## Ca6I2BrN3F2 in P-3m1
ML-r2SCAN with spin–orbit coupling results
magnitude of the valence-band spin splitting: 0.00 meV

## LiNaRbSbO4 in I-42m
ML-r2SCAN with spin–orbit coupling results
magnitude of the valence-band spin splitting: 0.03 meV

## Ag2Ce3LiCs3Cl18 in P21
ML-r2SCAN with spin–orbit coupling results
magnitude of the valence-band spin splitting: 3.56 meV

## GaKAs in C2/m
ML-r2SCAN with spin–orbit coupling results
magnitude of the valence-band spin splitting: 0.00 meV

## PdC6N4H8Cl2 in P-1
ML-r2SCAN with spin–orbit coupling results
magnitude of the valence-band spin splitting: 0.00 meV

## Fr2HF4 in P4/mmm
ML-r2SCAN with spin–orbit coupling results
magnitude of the valence-band spin splitting: 0.00 meV

## C20H26N4O6S2 in P-1
ML-r2SCAN with spin–orbit coupling results
magnitude of the valence-band spin splitting: 0.00 meV

## C9H16ClAgO5 in P-1
ML-r2SCAN with spin–orbit coupling results
magnitude of the valence-band spin splitting: 0.00 meV

## Li3SnGeAtO5 in Cm
ML-r2SCAN with spin–orbit coupling results
magnitude of the valence-band spin splitting: 8.91 meV

## AlV3O9 in Cc
ML-r2SCAN with spin–orbit coupling results
magnitude of the valence-band spin splitting: 0.00 meV

## Na6Rb3Ge6Br14Cl7 in Imm2
ML-r2SCAN with spin–orbit coupling results
magnitude of the valence-band spin splitting: 0.00 meV

## BaSrGe4 in F-43m
ML-r2SCAN with spin–orbit coupling results
magnitude of the valence-band spin splitting: 37.20 meV

## Mo4P7H32S16N in Pnma
ML-r2SCAN with spin–orbit coupling results
magnitude of the valence-band spin splitting: 0.00 meV

## C26H34N4O6Se2 in P-1
ML-r2SCAN with spin–orbit coupling results
magnitude of the valence-band spin splitting: 0.00 meV

## NpHo6O12 in R-3
ML-r2SCAN with spin–orbit coupling results
magnitude of the valence-band spin splitting: 0.01 meV

## CdIn2GeSe6Cl8 in P-31m
ML-r2SCAN with spin–orbit coupling results
magnitude of the valence-band spin splitting: 0.00 meV

## TiGaPO6 in P42nm
ML-r2SCAN with spin–orbit coupling results
magnitude of the valence-band spin splitting: 0.00 meV

## C12H14P2O7Cu in P-1
ML-r2SCAN with spin–orbit coupling results
magnitude of the valence-band spin splitting: 0.00 meV

## Ag8SiO6 in P63cm
ML-r2SCAN with spin–orbit coupling results
magnitude of the valence-band spin splitting: 3.62 meV

## C12H10F3P3O in P-1
ML-r2SCAN with spin–orbit coupling results
magnitude of the valence-band spin splitting: 0.00 meV

## C18H12N6BaO4 in P-1
ML-r2SCAN with spin–orbit coupling results
magnitude of the valence-band spin splitting: 0.00 meV

## Ba2Cu2O3 in C2/m
ML-r2SCAN with spin–orbit coupling results
magnitude of the valence-band spin splitting: 0.00 meV

## RaInBO3F2 in P63/m
ML-r2SCAN with spin–orbit coupling results
magnitude of the valence-band spin splitting: 0.01 meV

## ZnRa3O4 in Cmmm
ML-r2SCAN with spin–orbit coupling results
magnitude of the valence-band spin splitting: 0.00 meV